# Approximate values from a learned model (not calculations)

With ML-r²SCANh, we obtain for Cu<sub>3</sub>MgCr<sub>4</sub>O<sub>12</sub> [Im-3, cubic] an estimated band gap of 0.04 eV.